Neural-network predictions for materials that may not exist.

compound  symmetry  method  shear modulus [GPa]
Zr12Mn3Ni2PdS28  Amm2  ML-r²SCAN+rVV10  31
K2Th(PO4)2  I41/amd  ML-DFT-r2SCAN  34
UScPo3  Cmcm  ML-r²SCAN+rVV10  26
ScBeSi  I41  ML-DFT (LDA)  91
Zn3Fe2Al4Te12  P1  ML-r²SCAN+rVV10  19
Si2Sb3TeSe8  R-3c  ML-DFT-r2SCAN  8
C14H18F2N6O6  P-1  ML-r²SCAN+rVV10  7
Sr2ZnSbP  Cmc21  ML-r²SCAN+rVV10  26
BaCo4Mg5  P4/nmm  ML-r²SCAN+rVV10  25
Sr2S  Cmcm  ML-r²SCAN+rVV10  15
Ca9La3Ni28C8  Fm-3  ML-DFT-r2SCAN  48
LiPd24Al7  Imm2  ML-DFT-r2SCAN  51
LuHf2NbZnN6  Cm  ML-DFT-r2SCAN  96
Na3Co5H2F15  I41/amd  ML-r²SCAN+U  27
ScTiPdPt  F-43m  ML-DFT-r2SCAN  27
VMo3O11Cl  P1  ML-r²SCAN+U  26
C16H12F3N3O3S  P-1  ML-r²SCAN+rVV10  5
FeRh2O4  I41/amd  ML-r²SCAN+U  51
KMo2SbO8  P-3m1  ML-DFT-r2SCAN  12
Ba6Ti3Te2O18  R-3m  ML-DFT-r2SCAN  60
PdCa2Sn  P-3m1  ML-DFT-PBEsol  21
Mg4ZnGa  P4/mmm  ML-DFT-r2SCAN  27
YMg8Sn4  I4/mmm  ML-DFT-r2SCAN  19
Sr3As2  R-3c  ML-r²SCAN+rVV10  15
TiCoIr  Pmmn  ML-DFT-r2SCAN  92
Y6Ir5Au  Immm  ML-DFT-r2SCAN  40
LaPt2  Cmcm  ML-DFT-r2SCAN  35
Rb4Re6H2Ru3N9  Cmmm  ML-r²SCAN+rVV10  49
Li2GaP3H6  P-1  ML-DFT-r2SCAN  8
V3Sn  Pm-3n  ML-DFT-PBEsol  51
Ca4Ta2TiSn8Ir2  Pm  ML-DFT-r2SCAN  34
Mg2ZnN2  Ibam  ML-DFT-r2SCAN  65